ML-r2SCAN+rVV10 predicts that Sn2BeCa2SrSb4 (#36) has an average electron effective mass of 0.30 m0. ML-r2SCAN+rVV10 gives C12H16N3O2 (C2/c) an average electron effective mass of 7.4 m0. ML-r2SCAN gives CuMgRb2F10 (#71) an average electron effective mass of 6.8 m0. ML-r2SCAN gives Si4Ge4Te10Se3O3 (#2) an average electron effective mass of 0.58 m0. ML-r2SCAN+rVV10 predicts that C10H7ClN2O2 (#4) has an average electron effective mass of 7.1 m0. ML-HSE06 with spin-orbit coupling where it matters, over all directions predicts that HfMg3O5 (#63) has an average electron effective mass of 0.60 m0. ML-r2SCAN+U gives Sn2CrO4Cs (#57) an average electron effective mass of 1.06 m0. ML-HSE06 with spin-orbit coupling where it matters, over all directions gives BeY2BaS5 (#71) an average electron effective mass of 0.49 m0. ML-r2SCAN predicts that LaPdF6 (#65) has an average electron effective mass of 3.9 m0. ML-r2SCAN predicts that Cs2SbPOF8 (#2) has an average electron effective mass of 3.8 m0. ML-r2SCAN+rVV10 predicts that LaHo2Rb3S6 (#12) has an average electron effective mass of 0.58 m0. ML-r2SCAN+U+rVV10 predicts that PH4InF4 (P42/mbc) has an average electron effective mass of 0.64 m0. ML-r2SCAN+rVV10 predicts that LiNa7Sb4H4Br24 (#8) has an average electron effective mass of 1.45 m0. ML-r2SCAN predicts that Re2LiRbO8 (#12) has an average electron effective mass of 6.0 m0. ML-r2SCAN predicts that V4Al4SrRaP4O28 (#14) has an average electron effective mass of 32 m0. ML-r2SCAN predicts that InPO3 (#4) has an average electron effective mass of 0.91 m0. ML-r2SCAN+rVV10 predicts that C16H12Cl2O2 (#2) has an average electron effective mass of 5.1 m0. ML-r2SCAN predicts that CaMgGe2O6 (#139) has an average electron effective mass of 0.38 m0. ML-r2SCAN+U gives Cr2Mn2Eu2O13 (#216) an average electron effective mass of 22.0 m0. ML-r2SCAN+rVV10 gives SrBaPBr (#160) an average electron effective mass of 0.46 m0. ML-r2SCAN+U predicts that NiNa4SeO6 (#5) has an average electron effective mass of 0.51 m0. ML-r2SCAN gives TiMnIrGe (F-43m) an average electron effective mass of 0.89 m0. ML-r2SCAN+rVV10 gives Be2H8C11N4O2 (P21) an average electron effective mass of 5.7 m0. ML-r2SCAN+U predicts that Ge3NbO8 (Fmmm) has an average electron effective mass of 0.96 m0.